Q: What does ML-r²SCAN+rVV10 with HSE06 band edges give for 1L MoSSe (Se side down) supported on graphite (remark: this method failed a lab check)?
A: The Φ_Bn is 0.88 eV.

Task: estimate the ML-r²SCAN+rVV10 with HSE06 band edges result for 1L HfSe2 supported on Cr(100) (remark: this method failed a lab check).
Answer: Φ_Bn 0.33 eV

Task: estimate the ML-r²SCAN+rVV10 with HSE06 band edges result for 1L SnSe supported on As(01-12) (remark: this method failed a lab check).
Answer: Φ_Bn 1.02 eV

Task: estimate the ML-r²SCAN+rVV10 with HSE06 band edges result for 1L SnSe supported on Ir(110) (remark: this method failed a lab check).
Answer: Φ_Bn 0.58 eV

Q: What does ML-r²SCAN+rVV10 with HSE06 band edges give for monolayer MoSSe (Se side down) on Ta2Se (remark: this method failed a lab check)?
A: The Φ_Bn is 0.41 eV.

Q: What does ML-r²SCAN+rVV10 with HSE06 band edges give for 1L WSe2 supported on Rh(110) (remark: this method failed a lab check)?
A: The Φ_Bn is 0.92 eV.

Q: What does ML-r²SCAN+rVV10 with HSE06 band edges give for 1L GeSe supported on Ag(100) (remark: this method failed a lab check)?
A: The Φ_Bn is 0.73 eV.

Task: estimate the ML-r²SCAN+rVV10 with HSE06 band edges result for monolayer BiOBr on Au(110) (remark: this method failed a lab check).
Answer: Φ_Bn -0.28 eV

Q: What does ML-r²SCAN+rVV10 with HSE06 band edges give for monolayer α-In2Se3 (tetrahedral In down) on Co(10-10) (remark: this method failed a lab check)?
A: The Φ_Bn is 0.20 eV.

Task: estimate the ML-r²SCAN+rVV10 with HSE06 band edges result for monolayer ZrS2 on PtTe (remark: this method failed a lab check).
Answer: Φ_Bn 0.29 eV

Q: What does ML-r²SCAN+rVV10 with HSE06 band edges give for 1L TiS3 supported on Pt(111) (remark: this method failed a lab check)?
A: The Φ_Bn is 0.24 eV.

Task: estimate the ML-r²SCAN+rVV10 with HSE06 band edges result for monolayer MoS2 on As(0001) (remark: this method failed a lab check).
Answer: Φ_Bn 0.28 eV